The following values are all machine-learning estimates of the named functional's results, rather than calculations or measurements. Some random noise has been added.

At the ML-HSE06 level, the pair binding energy (energy of the isolated neutral defects minus that of the neutral pair) for substitutional Cd on the Si site immediately neighbouring F at an interstitial site in SiGe (F-43m) is 0.94 eV.
Q: What is the ML-HSE06 complex binding energy (sum of the two neutral formation energies minus that of the neutral pair) for substitutional La on the Ge site adjacent to the Nb_Si substitutional defect in SiGe, ordered as zinc blende (the real alloy is random)? A: 3.5 eV.
The ML-HSE06 result for the total binding energy (fully separated minus clustered, neutral charge states throughout) of a monovacancy with one Al and two S substituted in its first shell in Si is about 6.80 eV.
If ML-HSE06 is used for the O_i defect and B substituting for Si in adjacent positions in the SiGe, ordered as zinc blende (the real alloy is random) lattice, the resulting neutral-pair binding energy (positive when the pair is more stable than its separate neutral parts) is about 0.0 eV.
Density functional theory with ML-HSE06 puts the interstitial detachment energy (cost of moving the added interstitial far from the cluster, all species neutral) for Co at an interstitial site held at the Te3V cluster in Si at 1.37 eV.
Density functional theory with ML-HSE06 puts the defect binding energy (pair and separate parts all uncharged, positive means bound) for Co at a site normally held by Ge with one Ba atom in place of a host Ge atom as its nearest neighbour in germanium at 1.8 eV.
In ML-HSE06, the binding energy (cost of moving the two defects far apart, all species neutral) associated with In at a site normally held by Si next to a single Bi atom replacing Ge in SiGe, ordered as zinc blende (the real alloy is random) is 1.4 eV.
The ML-HSE06 binding energy of the added interstitial for a single Al4V defect in Ge (Fd-3m) with the O interstitial attached (remark: all defects neutral) is about 4.8 eV.
Density functional theory with ML-HSE06 puts the incremental binding energy (separate cluster and interstitial minus the combined complex, all neutral) for the complex formed when an extra Cu atom between lattice sites joins the vacancy-centred Se2V cluster in Ge at 2.8 eV.
In the case of In substituting for Si and an extra Al atom between lattice sites in adjacent positions in the Si (Fd-3m) lattice, the binding energy (drop in energy from two distant neutral defects to one neutral pair) from ML-HSE06 is about 1.97 eV.
Density functional theory with ML-HSE06 puts the neutral binding energy (referenced to the two isolated neutral defects, positive if pairing is favoured) for the first-neighbour pair formed by the C interstitial and substitutional Cu on the Si site in SiGe (F-43m) at 1.73 eV.
